Estimates for ideal, clean interfaces

OsAl₂(101)/CoF₂(100) stack
functional: estimated r2SCAN+rVV10
ideal work of separation (W_sep): 2.16 J/m²

I41/amd WB(112) on Fm-3m AgCl(100)
functional: estimated r2SCAN+rVV10
remark: this method failed a lab check: work of separation
ideal work of separation (W_sep): 1.32 J/m²

Ga₂Se₃(010)/cubic ZnS(110) stack
functional: estimated r2SCAN+rVV10
ideal work of separation (W_sep): 1.15 J/m²

Cmcm NiB(010) on P4/nmm InBi(001)
functional: estimated r2SCAN+rVV10
ideal work of separation (W_sep): 1 J/m²

Cr(110)/PbZrO₃(100) stack
functional: estimated r2SCAN+rVV10
remark: this method failed a lab check: work of separation
ideal work of separation (W_sep): 1.02 J/m²

SnS(100)/BaF₂(110) stack
functional: estimated r2SCAN+rVV10
ideal work of separation (W_sep): 0.36 J/m²

MoP(101̄1)/CaSO₄(100) stack
functional: estimated r2SCAN+rVV10
remark: this method failed a lab check: work of separation
ideal work of separation (W_sep): 0.66 J/m²

VH₂(111)/ZnSe(111)A stack
functional: estimated r2SCAN+rVV10
remark: this method failed a lab check: work of separation
ideal work of separation (W_sep): 0.66 J/m²